Estimates, from a fitted model

Each compound, then its ML-estimated static dielectric constant
Ba3LaP3S12 | 10
Y3WO7 | 19
La2MnCuO6 | 23
CaAl3Br11 | 4.8
K2Fe2H2O5 | 10
Na3BiSe3 | 17
NdFeZr2O7 | 26
Sc4Si3O12 | 10
Zn2Si3O8 | 8
Sr5BaGa2ZnO10 | 14
P42/mnm Ge0.85Si0.15O2 | 14
SeI4 | 7.6
AlCoSnS4 | 15
Pb0.8Cd0.2F2 | 25
CuGe(BO3)2 | 7.6
Eu2Fe5ClO9 | 17